Machine-learning estimates, not calculations

With ML-r2SCAN+rVV10, we obtain for a FeAl6 (100) [Cmcm]/Ni3Ge (110) [Pm-3m] stack a work of separation of 4.81 J/m².